Estimates, from a fitted model

# ML-estimated smallest direct gap [electron volts]; ML-estimated thermal conductivity κ [W/(m K)]; ML-estimated band gap [eV]; ML-estimated Debye temperature θ_D [K]; ML-estimated heat of formation [eV/atom]
CsGaGeSe4: 2.56 0.92 2.46 166 -0.84
NbCu3O4: 1.65 1.83 1.80 291 -1.50
GdLaSe3: 1.47 1.07 1.43 229 -2.17
Mg2Sn12As7 (No. 62): 0.36 6.5 0.45 216 -0.18
GeGa4C4: 2.23 7.9 1.83 513 0.17
Hg5Ta4O15: 3.14 1.48 3.17 263 -1.97
Nd2Ti2O5Te2: 0.78 2.03 0.64 282 -2.91
Ru(GeP)3: 1.52 7.3 1.33 459 -0.36
Cl2Re3C2Te5N2: 1.28 2.29 1.16 146 -0.04
Ag4TiS4: 2.02 0.437 1.64 193 -0.55
RbSc3Se5: 1.86 1.87 1.52 243 -1.86
Cs2AgBiBr3.49I2.51: 2.32 0.306 2.13 127 -1.14
F2PdC2: 3.40 3.35 3.00 203 -0.77
Sr2TbNbO6: 4.67 2.23 3.81 442 -3.40
Pb0.76Sn0.24Se: 0.39 1.32 0.06 177 -0.48
P21 Co(GeTe)3: 0.26 1.42 0.42 245 -0.18
RuBrN (No. 166): 1.42 10.1 1.41 253 -0.11
LaSBr: 3.76 1.09 3.67 224 -2.46
AgCeBr4: 2.88 0.62 3.32 149 -1.68
Re2PdO8 (No. 12): 2.12 3.68 2.06 200 -1.39